Properties predicted by machine learning for known or invented materials (not first-principles results)

We ran ML-HSE06 on KMg₃V₃In₂F₁₈ (221) (P4̄b2) (from the bulk band edges) and found that its ionization energy is 5.41 eV.
When an In₀.₃₇₅Al₀.₄₃₇₅Ga₀.₁₈₇₅As/InGaAs (43.75% In) heterostructure, (001) orientation, at the in-plane lattice constant of AlAs is calculated with ML-HSE06 with spin–orbit coupling (remark: this method failed a lab check), the electron barrier from the first layer into the second is -0.43 eV.
When Zr₅Sc₃Sb₃S₁₈O₄ (Cm) is calculated with ML-r2SCAN+rVV10, the formation energy is -1.74 eV/atom.
When Y₂In₄O₉ (011̄2) (P3̄c1) is calculated with ML-RPBE, the adsorption energy of N by RPBE is 2.46 eV.
When amorphous Ga2O3 on GaN is calculated with ML-r2SCAN with hybrid band edges (remark: a learned potential made the glass; this method failed a lab check), the electron barrier is 0.35 eV.
We ran ML-r²SCAN on CoB₄O₇ (Cmcm) (remark: without LO-TO splitting) and found that its highest zone-center phonon frequency is 1199 cm-1.
When a neutral N vacancy in Ti2V2N3 (C2/m) (N-rich) is calculated with ML-r²SCAN, the formation energy is 3.27 eV.
When Sᵢ in BaHfSe₂S (Pnma) is calculated with ML-HSE06 (remark: further charges may be stable), the transition level above valence band (+1/0) is 0.28 eV.
We ran ML-r²SCAN on Mn₂Zn₃Co₆Sn₅Pd₄ (100) (Pm) and found that its surface energy is 1.14 J/m2.
When La₄AgSiN (Cmcm) is calculated with ML-PBEsol with spin–orbit coupling, the phonon-limited resistivity at 300 K is 150 μΩ cm.
We ran ML-r2SCAN+rVV10 with HSE06 band edges on Al on Te's site in Cd3BeTe4 (I-42m) (remark: further charges may be stable) and found that its transition level above valence band (0/-1) is 1.04 eV.
When Si_Ge in Sr₄GeN₄ (C2/c) is calculated with an ML model of the study of a defect (r2SCAN, against HSE06's band edges) (remark: further charges may be stable), the defect's formation energy in mid-gap, under the growth that favours it is 0.10 eV.
We ran ML-r2SCAN+rVV10 on amorphous (Al₂O₃)₀.₆₂₆(SiO₂)₀.₁₉₅(CaO)₀.₁₇₉ (remark: a learned potential made the glass) and found that its density is 2.99 g/cm³.
When amorphous Nb50Ba21Si16La13 oxide is calculated with ML-r2SCAN+rVV10 (remark: a learned potential made the glass), the density is 4.72 g/cm³.
We ran ML-DD-RSH-CAM on C_H in C₇H₇N₃OS (P1̄) (remark: further charges may be stable) and found that its transition level above valence band (+1/0) is 2.13 eV.
When La₃Pt₄Cu₂ (C2/m) is calculated with ML-r²SCAN, the shear modulus is 22.4 GPa.
We ran ML-r²SCAN on In₃ONS₂ (C2/m) (at 300 K) and found that its isotopically pure lattice thermal conductivity is 5.8 W/(m K).
We ran ML-r²SCAN on Lu₁₅ScO₁₆S₈ (512̄) (Cm) and found that its surface energy is 0.87 J/m2.
When amorphous (TiO₂)₀.₄₈(ZrO₂)₀.₄₇(WO₃)₀.₀₅ is calculated with ML-r²SCAN (remark: a learned potential made the glass), the static dielectric constant is 25.9.
When Al0.6875Ga0.3125Sb/In0.3125Ga0.6875As0.1875Sb0.8125 on InAs(001) is calculated with ML-HSE06 with spin–orbit coupling (remark: this method failed a lab check), the hole barrier from the first layer into the second is -0.26 eV.
We ran ML-HSE06 with spin–orbit coupling on a SiGe (93.75% Ge)/AlAs heterostructure, (001) orientation, at the in-plane lattice constant of Si₀.₃₁₂₅Ge₀.₆₈₇₅ (remark: this method failed a lab check) and found that its hole barrier from the first layer into the second is 1.19 eV.
When Ca₃LaSb₃ (P2₁3) is calculated with ML-r2SCANh (remark: without LO-TO splitting), the highest zone-center phonon frequency is 193 cm-1.
We ran ML-HSE06 on interstitial Ga in Zn2GaF5 (R32) (remark: further charges may be stable) and found that its transition level above valence band (0/-1) is 3.30 eV.
We ran ML-r²SCAN on Fe₆PdSe₂S₂ (P4/mnc) and found that its phonon-limited resistivity at 300 K is 101 μΩ cm.